Machine-learning estimates, not calculations

[ML-predicted HSE06] HfO2 in Pca21, single F interstitial in the first coordination shell of Sc substituting for Hf: association energy for Sc_Hf(-1) + F_i(0) → Sc_Hf–F_i(-1) = 0.24 eV
[surrogate HSE06] CaF2 in Fm-3m, Ba_Ca-F_i pair: binding energy with pair and constituents neutral = 0.44 eV
[estimated HSE06] anatase TiO2, extra C atom between lattice sites paired with the Be-on-Ti substitution at nearest-neighbour distance: binding energy evaluated at the host's own trapped hole's level = 1.54 eV
[ML-predicted HSE06] wurtzite GaN in P63mc, 1NN complex of Mn at a site normally held by Ga with interstitial Ni: pair binding energy for a Fermi level at mid-gap = 1.29 eV